Machine-learning estimates, not calculations

crystal & method & remark & W$_{sep}$ [J m-2] \\
\hline
trigonal La$_2$O$_2$S(01$\bar{1}$1) covered by trigonal MgAl$_2$C$_2$(10$\bar{1}$1) & surrogate r²SCAN+rVV10 & - & 1.06 \\
orthorhombic YFeO$_3$(001) covered by tetragonal Zr$_5$Te$_4$(100) & surrogate r²SCAN+rVV10 & this method failed a lab check: work of separation & 1.35 \\